# Learned estimates of DFT results for known or invented materials (not calculations)

ML-r2SCAN with HSE06 band edges run on H-terminated diamond(110) contacted by YPd3 (remark: this method failed a lab check) finished: n-type barrier height = 4.50 eV
ML-r2SCAN with HSE06 band edges run on Ti3Sb on N-terminated diamond(111) (remark: this method failed a lab check) finished: n-type barrier height = 1.62 eV
ML-r2SCAN with HSE06 band edges run on ScNiSi on AlN(0001) (remark: this method failed a lab check) finished: n-type barrier height = 2.87 eV
ML-r2SCAN with HSE06 band edges run on Ga2AsP(001) contacted by ZrIr3 (remark: this method failed a lab check) finished: n-type barrier height = 0.89 eV
ML-r2SCAN with HSE06 band edges run on EuSi2 on c-BN(001) (remark: this method failed a lab check) finished: n-type barrier height = 3.04 eV
ML-r2SCAN with HSE06 band edges run on Ca2In on InGaAs2(001) (remark: this method failed a lab check) finished: n-type barrier height = -0.43 eV
ML-r2SCAN with HSE06 band edges run on Si(110) contacted by PdSb, with segregated Ir (remark: this method failed a lab check) finished: n-type barrier height = 0.66 eV
ML-r2SCAN with HSE06 band edges run on AlN(10-10) contacted by TiGa3 (remark: this method failed a lab check) finished: n-type barrier height = 2.35 eV
ML-r2SCAN with HSE06 band edges run on ZnO(000-1) contacted by TiAl2 (remark: this method failed a lab check) finished: n-type barrier height = 0.01 eV
ML-r2SCAN with HSE06 band edges run on CuAl2 on InP(001) (remark: this method failed a lab check) finished: n-type barrier height = 0.25 eV
ML-r2SCAN with HSE06 band edges run on GaN(10-10) contacted by RhBi (remark: this method failed a lab check) finished: n-type barrier height = 1.45 eV
ML-r2SCAN with HSE06 band edges run on 4H-SiC(0001) contacted by Ca (remark: this method failed a lab check) finished: n-type barrier height = 1.22 eV
ML-r2SCAN with HSE06 band edges run on PtSn on Si(001), with segregated Al (remark: this method failed a lab check) finished: n-type barrier height = 0.67 eV
ML-r2SCAN with HSE06 band edges run on AlN(0001) contacted by CuAl (remark: this method failed a lab check) finished: n-type barrier height = 2.45 eV
ML-r2SCAN with HSE06 band edges run on VRh on c-BN(001) (remark: this method failed a lab check) finished: n-type barrier height = 3.35 eV
ML-r2SCAN with HSE06 band edges run on Ga2AsSb(001) contacted by TaPt3 (remark: this method failed a lab check) finished: n-type barrier height = 0.17 eV